Estimates for ideal, clean interfaces

## film of P63/mmc PtSn(10-10) on Im-3m Fe(110)
surrogate r2SCAN+rVV10 results
work of separation: 2.89 J/m²

## film of Im-3m Ta(110) on P6322 BaAl2O4(0001)
surrogate r2SCAN+rVV10 results
remark: this method failed a lab check: work of separation
work of separation: 1.75 J/m²

## film of Ccce AuSn4(001) on P6/mmm HfB2(0001)
surrogate r2SCAN+rVV10 results
work of separation: 3.25 J/m²

## film of F-43m ZnTe(100) on Fm-3m NaCl(100)
surrogate r2SCAN+rVV10 results
work of separation: 0.23 J/m²